Machine-learning estimates for known or invented materials (not calculations)

When Ti3InO8 (space group P-42_1c) is calculated with ML-r²SCAN+U, the modulus of rigidity (G) is 48.6 GPa.

We ran ML-r2SCAN on PdY4Se2 (space group Pnma) and found that its modulus of rigidity (G) is 35.0 GPa.